Predictions of a model fitted to DFT for real and hypothetical materials.

ML-r2SCAN+rVV10 predicts that Li2SiO3(100) (lithium metasilicate structure) covered by Sb(0001) (remark: this method failed a lab check) has a work of separation W_sep of 0.2 J/m2.
ML-r2SCAN+rVV10 predicts that Hf-terminated SrHfO3(101) (orthorhombic perovskite structure) covered by Bi(0001) (remark: this method failed a lab check) has a work of separation W_sep of 0.5 J/m2.